Cu2 K2 O9 Se3 [P2₁/c, #14] by ML-r²SCAN+U -> estimated Eg 1.98 eV
Ba1 Cu2 Ge1 Se1 Te3 [P1, #1] by ML-HSE -> optical permittivity ε_opt 8.4
interface between LaIr₂ and BeTe(110) by ML-r²SCAN with HSE06 band edges (remark: this method failed a lab check) -> electron Schottky barrier 1.58 eV
Mg2(PO4)Cl [Pna21] by ML-r²SCAN+rVV10 -> G 44.8 GPa